Estimated by a model fitted to DFT

surrogate r²SCAN+rVV10 predicts that TiTe2(0001) [P-3m1] on top of Cu6Sn5(100) [C2/c] has a separation work of 0.6 J/m^2.
surrogate r²SCAN+rVV10 predicts that TiO(001) [C2/m] on top of Ta(111) [Im-3m] has a separation work of 3.21 J/m^2.
surrogate r²SCAN+rVV10 gives LaPb3(111) [Pm-3m] on top of K2PtCl6(111) [Fm-3m] (remark: this method failed a lab check: work of separation) a separation work of 0.78 J/m^2.
surrogate r²SCAN+rVV10 gives Co(111) [Fm-3m] on top of Ti5Si3(10-11) [P6_3/mcm] a separation work of 4.09 J/m^2.
surrogate r²SCAN+rVV10 gives Im-3m V(110) on Fm-3m Cs2TeCl6(111) (remark: this method failed a lab check: work of separation) a separation work of 2.19 J/m^2.
surrogate r²SCAN+rVV10 predicts that Pm-3m TiRu(110) on Pnma Fe3C(010) has a separation work of 4.35 J/m^2.
surrogate r²SCAN+rVV10 gives NdTe(100) [Fm-3m] on top of Ni3Se2(01-12) [R32] a separation work of 1.26 J/m^2.
surrogate r²SCAN+rVV10 predicts that YIr2(111) [Fd-3m] on top of ZrN(100) [Fm-3m] has a separation work of 2.67 J/m^2.
surrogate r²SCAN+rVV10 gives NiSb2(101) [Pnnm] on top of V3B4(110) [Immm] a separation work of 2.14 J/m^2.
surrogate r²SCAN+rVV10 predicts that Sb(01-15) [R-3m] on top of TmAu(111) [Pm-3m] has a separation work of 1.99 J/m^2.
surrogate r²SCAN+rVV10 predicts that BaAl2O4(0001) [P6_322] on top of CuInTe2(001) [I-42d] has a separation work of 0.47 J/m^2.
surrogate r²SCAN+rVV10 gives Al2O3(0001) [R-3c] on top of Ge2As2Te5(0001) [P-3m1] a separation work of 0.48 J/m^2.
surrogate r²SCAN+rVV10 predicts that W(110) [Im-3m] on top of HgCdTe2(112) [P-4m2] [zincblende (110)] (remark: this method failed a lab check: work of separation) has a separation work of 2.11 J/m^2.
surrogate r²SCAN+rVV10 gives I4/mcm Nb5Ge3(110) on R-3 Mo3Te4(10-11) a separation work of 1.88 J/m^2.
surrogate r²SCAN+rVV10 gives MoS2(0001) [R3m] on top of AgLaOS(001) [P4/nmm] a separation work of 0.7 J/m^2.
surrogate r²SCAN+rVV10 gives ZrSi2(010) [Cmcm] on top of Li3N(11-20) [P6/mmm] (remark: this method failed a lab check: work of separation) a separation work of 2.7 J/m^2.